Surrogate-model predictions

compound & space group & system & theory & remark & result \\
\hline
cubic BN & - & Lu_B-Cu_i pair & ML-estimated HSE06 & shallow levels aren't counted & transition level above valence band (0/-1) 4.71 eV \\
wurtzite BeO & - & Ni at an interstitial site in the first coordination shell of the N_O substitutional defect & estimated HSE06 & shallow levels aren't counted & +1/0 ionization level above the VBM 4.3 eV \\
zircon-type HfSiO4 & - & substitutional Sr on the Hf sublattice paired with Ti replacing a Hf atom & ML-estimated HSE06 & shallow levels aren't counted & E(-2/-3) − E_VBM 4.63 eV \\
wurtzite GaN & - & P atom occupying a Ga site next to a vacancy on the N site & ML-predicted HSE06 & shallow levels aren't counted & ε(0/-1) above the valence band maximum 3.14 eV \\
orthorhombic Si2N2O & - & V_O-Mn_i complex & surrogate HSE06 & shallow levels aren't counted & thermodynamic +2/+1 level above the valence band 1.86 eV \\
C & Fd-3m & O_C-Li_i pair & ML-estimated HSE06 & shallow levels aren't counted & (+2/+1) level measured from the valence band maximum 0.21 eV \\
monoclinic ZrO2 & P21/c & Na interstitial beside a N atom occupying an O site & surrogate HSE06 & shallow levels aren't counted & (+6/+5) level measured from the valence band maximum 0.86 eV \\
2H-WSe2 & P63/mmc & nearest-neighbor pair of an In atom occupying a W site and an Al atom occupying a W site & ML-HSE06 & shallow levels aren't counted & transition level above valence band (-2/-3) 1.02 eV \\